# Values estimated by a neural network for real and hypothetical materials

EuClBr [No. 62] was studied in ML-r2SCAN+rVV10 and HSE06, where its ion-clamped dielectric constant equals 3.65. C₉H₁₄N₄O₃ [No. 7] was studied in ML-r²SCAN, where its ion-clamped dielectric constant equals 2.64. Mg₂Hf₃O₈ [No. 12] was studied in ML-PBE0, where its ion-clamped dielectric constant equals 3.36. Fr₄NaNdO₄ [No. 14] was studied in ML-HSE06, where its ion-clamped dielectric constant equals 3.43. spinel MgAl₂Se₄ was studied in ML-HSE06, where its ion-clamped dielectric constant equals 6.06. Within ML-HSE06, RhTaMoO7 [Cc] is found to have an ion-clamped dielectric constant of 5.97. CaAlNbO₅ [No. 15] was studied in ML-r²SCAN, where its ion-clamped dielectric constant equals 3.94. ScAg₆BiS₆ [No. 1] was studied in ML-r²SCAN, where its ion-clamped dielectric constant equals 8.7.